Task: estimate the ML-DFT (r2SCAN) result for amorphous La71Si9Zr20 alloy (remark: a learned potential made the glass).
Answer: dens. 6.1 g/cm³

Task: estimate the ML-hybrid DFT (HSE06) result for Se10H2N4O8Pb3 in C2/c.
Answer: estimated electronic band gap 3.2 eV

Task: estimate the ML-hybrid DFT (HSE06) result for Cu2ZnMnIn2O6 in Pc.
Answer: ε_∞ 4.5

Task: estimate the ML-r2SCAN+U+rVV10 result for Fr2MnCl6 in Fm-3m.
Answer: estimated electronic band gap 1.5 eV